Machine-learned estimates follow: all values approximate what the named method would give, and none is a calculation or measurement. Some random noise has been added.

Applied to the Co(0001)/HfO2(001) (tetragonal zirconia structure) boundary decorated with an amount of N equivalent to 0.21 ML (remark: this method failed a lab check: a work of adhesion's change between two substrates), ML-predicted r2SCAN+rVV10 gives the relaxed interfacial work of separation as 1.11 J/m2.
For a system consisting of Sr(001) deposited over H at a dose of 5.6e14 cm^-2 on Ti-ended Mn5Si3-type Ti5Si3(0001) (remark: not checked against measurements), the ML-predicted r2SCAN separation energy per unit area (after relaxation, impurity kept on the side that minimizes the energy) is 1.12 J/m².
If you need the relaxed separation work for Ni(111) bonded to ZrN(110) (rock salt structure) with H at 0.41 monolayer coverage in between (remark: not checked against measurements), ML-predicted r2SCAN gives 2.4 J/m2.
The interfacial work of separation for the La(001)/La2O3(0001) (A-type sesquioxide structure) boundary decorated with B at a coverage of 1/3 ML (remark: not checked against measurements), according to ML-predicted r2SCAN, is about 1.0 J/m².
With the ML-predicted r2SCAN+rVV10 functional, the relaxed adhesion energy (work per area to split the interface, minimized over which surface keeps the impurity) for Cu(111) in contact with Hf-ended HfB2(0001) (aluminium diboride structure) across an interface containing 0.15 ML of H (remark: this method has passed no lab check, and failed one on pairs that react) works out to 3.7 J/m2.
For Sr(111) on Ta-ended Ta2N(10-11) (ε-Fe2N structure) with Zr at a coverage of 1.71 ML trapped beneath the film (remark: not checked against measurements), the impurity-modified work of separation at the ML-predicted r2SCAN level of theory is 1.30 J/m².
For the Rh(111)/lithium niobate-type LiNbO3(11-20) boundary decorated with N at 12.2 atoms per nm² (remark: not checked against measurements), we find the ML-predicted r2SCAN separation energy per unit area (after relaxation, impurity kept on the side that minimizes the energy) to be about 0.08 J/m².
In this work, the relaxed work of separation (cost per unit area of detaching the film, with the impurity on the more favourable face) for TiN(001) on rutile-type OsO2(110) with 7.5e14 atoms/cm² of Cl trapped beneath the film (remark: not checked against measurements) at the ML-predicted r2SCAN level is 0.63 J/m².
Modelling ZrO2(111) (baddeleyite structure) coated with Pd(111), with 12.1 atoms of Mn per square nanometre at the boundary (remark: not checked against measurements) with ML-predicted r2SCAN, one finds that the relaxed separation energy per unit area is about 1.6 J/m2.
Based on ML-predicted r2SCAN, the relaxed separation energy per unit area for an overlayer of Ta(110) on TiO2-ended cubic perovskite-type SrTiO3(001) with a sheet density of 5.9e14 C atoms per cm² at the buried interface (remark: not checked against measurements) is estimated at about 2.30 J/m2.
Turning to an interface holding 2.9e14 B atoms per square centimetre between Zr(0001) and bixbyite-type Sc2O3(110) (remark: not checked against measurements), the ML-predicted r2SCAN relaxed work of separation (cost per unit area of detaching the film, with the impurity on the more favourable face) amounts to about 2.01 J/m2.
For a system consisting of the Sb(0001)/B-ended ScB2(11-21) (aluminium diboride structure) stack with 11.5 atoms of N per square nanometre between the layers (remark: this method has passed no lab check, and failed one on pairs that react), the ML-predicted r2SCAN+rVV10 work of separation (relaxed separated slabs minus the joined interface, per unit area, with the impurity on its preferred side) is 0.3 J/m².
For a system consisting of the Bi(0001)/rhombohedral oxyfluoride-type YOF(0001) boundary decorated with a sheet density of 1.2e15 F atoms per cm² (remark: this method failed a lab check: a work of adhesion's change between two substrates), the ML-predicted r2SCAN+rVV10 separation energy per unit area (after relaxation, impurity kept on the side that minimizes the energy) is 0.3 J/m2.
If you need the work of separation (relaxed separated slabs minus the joined interface, per unit area, with the impurity on its preferred side) for In(101) deposited over H at 0.45 monolayer coverage on scheelite-type BaWO4(001) (remark: this method failed a lab check: a work of adhesion's change between two substrates), ML-predicted r2SCAN+rVV10 gives 0.4 J/m².
ML-predicted r2SCAN predicts the relaxed work of separation (cost per unit area of detaching the film, with the impurity on the more favourable face) for Al3Sc(111)/B-ended aluminium diboride-type VB2(0001) with 1.1e15 atoms/cm² of Si between film and substrate (remark: not checked against measurements) to be 1.5 J/m2.
According to ML-predicted r2SCAN+rVV10, the relaxed separation work (lower of the values for leaving the impurity on the film or on the substrate) for an interface holding 1.3e15 atoms/cm² of Mg between Pd(111) and HfO2(210) (polar orthorhombic hafnia structure) (remark: this method failed a lab check: a work of adhesion's change between two substrates) equals 1.7 J/m².
